Approximate values: calculated results with some random noise added.

Approximate r2SCAN predicts the energy of an interstitial in GaAs away from the interface, relative to the main interface site for Cu_i at the In$_{0.5}$Ga$_{0.5}$P/GaAs(001) heterointerface (1.56×10¹⁴ per cm²) to be about 0.18 eV.
Q: What is the approximate r2SCAN interstitial site energy at the interface, referenced to the main interface site for F_i at the AlN/GaN(0001) heterointerface (2.85×10¹⁴ per cm²)? A: -0.01 eV.
This section concerns Te substituting for P at the In$_{0.5}$Al$_{0.5}$P/In$_{0.5}$Ga$_{0.5}$P(001) heterointerface (1.55×10¹⁴ per cm²), whose energy relative to the main interface site (P site, third atomic layer of In$_{0.5}$Ga$_{0.5}$P) in approximate r2SCAN is -0.05 eV.
The short answer is that the approximate HSE06 site energy w.r.t. the main interface site (substitutional, bulk-like Si) for Bi substituting for Ge or Si at the Si/Si$_{0.75}$Ge$_{0.25}$(001) interface (1.66×10¹⁴ per cm²) (remark: the alloy is an ordered stand-in) is 0.09 eV.
Approximate r2SCAN puts the E$_{rel}$ (substitutional, Si atomic layer 3, main interface site = 0) for GaP on Si(001) with B incorporated on Si sites at the interface (1.69×10¹⁴ per cm²) at 0.19 eV.
Applied to H in an interfacial interstitial site of the Ge-on-Si(111) heterostructure (1.95×10¹⁴ per cm²), approximate HSE06 gives the ΔE (main interface site → interstitial site in Ge interior) as about 0.04 eV.
The table lists the approximate r2SCAN E(Si site, 2nd atomic layer of Si) − E(main interface site) for S in place of Ge or Si at the interface of Si on Si0.75Ge0.25(001) (1.66×10¹⁴ per cm²) (remark: the alloy is an ordered stand-in) as 0.1 eV.
The approximate r2SCAN data give the energy at the Si site in the second atomic layer of Si$_{0.25}$Ge$_{0.75}$ relative to the main interface site for substitutional Mg on Ge or Si sites at the Ge/Si$_{0.25}$Ge$_{0.75}$(001) interface (1.59×10¹⁴ per cm²) (remark: the alloy is an ordered stand-in) as about 0.2 eV.
Approximate HSE06 site energy w.r.t. the main interface site (substitutional, bulk-like Ge) for N_Ge or N_Si at the Si$_{0.5}$Ge$_{0.5}$/Ge(001) heterointerface (1.55×10¹⁴ per cm²) (remark: another sort of site lies lower; the alloy is an ordered stand-in): about 0.5 eV.
As for the Si$_{0.5}$Ge$_{0.5}$/Si(110) heterostructure with an interfacial Ge or Si atom replaced by Sn (1.19×10¹⁴ per cm²) (remark: the alloy is an ordered stand-in), the substitutional impurity energy on the silicon site in the bulk region of Si$_{0.5}$Ge$_{0.5}$, referenced to the principal interface site with approximate HSE06 comes out at about 0.04 eV.
This section concerns GaP on Si(001) with N incorporated on Si sites at the interface (1.69×10¹⁴ per cm²) (remark: another sort of site lies lower), whose relative energy (Si site in the 7th atomic layer of Si vs. main interface site) in approximate r2SCAN is about 0.58 eV.
The approximate HSE06 data give the relative energy when substituting for Al in the first AlAs atomic layer (main interface site = 0) for Cd substituting for Al or Ga at the AlAs/GaAs(001) interface (1.56×10¹⁴ per cm²) as about 0.07 eV.
System: Sb in place of Ge at the interface of GaAs on Ge(110) (1.46×10¹⁴ per cm²); functional: approximate HSE06; site energy w.r.t. the main interface site (substitutional, 1st Ge atomic layer): about -0.01 eV.
